Values estimated by a neural network for possibly hypothetical materials (not simulated directly):

[ML-r2SCAN + spin-orbit coupling] Y(OH)2Br (space group No. 11): spin-splitting energy ΔE (VB) = 0.00 meV
[ML-r2SCAN + spin-orbit coupling] C11H14BrKN4O2Re (space group No. 12): spin-splitting energy ΔE (VB) = 0.00 meV
[ML-r2SCAN + spin-orbit coupling] C22H26N4O2S2 (space group No. 2): spin-splitting energy ΔE (VB) = 0.00 meV
[ML-r2SCAN + spin-orbit coupling] Be4Al2B2N2O7 (space group No. 26): spin-splitting energy ΔE (VB) = 0.02 meV
[ML-r2SCAN + spin-orbit coupling] BaHF3 (space group Amm2): spin-splitting energy ΔE (VB) = 0.56 meV
[ML-r2SCAN + spin-orbit coupling] C11H11NO6 (space group No. 2): spin-splitting energy ΔE (VB) = 0.00 meV
[ML-r2SCAN + spin-orbit coupling] C7H7ClSnMoO (space group P21/c): spin-splitting energy ΔE (VB) = 0.00 meV
[ML-r2SCAN + spin-orbit coupling] RbNaTl2Br8 (space group No. 82): spin-splitting energy ΔE (VB) = 0.88 meV
[ML-r2SCAN + spin-orbit coupling] barium selenate (BaSeO4) (space group No. 88): spin-splitting energy ΔE (VB) = 0.00 meV
[ML-r2SCAN + spin-orbit coupling] NaMg2RuH7 (space group P63/mmc): spin-splitting energy ΔE (VB) = 0.00 meV
[ML-r2SCAN + spin-orbit coupling] C13H10Cl2N2PtSe (space group No. 2): spin-splitting energy ΔE (VB) = 0.00 meV
[ML-r2SCAN + spin-orbit coupling] YSbO4 (space group No. 64): spin-splitting energy ΔE (VB) = 0.00 meV